Compound	Space group	Case	Functional	Result
Rb2HPO4	P21	(H_P + P_H) defect complex, charge: 0	ML-r2SCAN	E_f (close antisite pair) 3.71 eV
C12H38In4N2O6	P-1	-	ML-r2SCAN+rVV10	bulk elastic modulus 13.1 GPa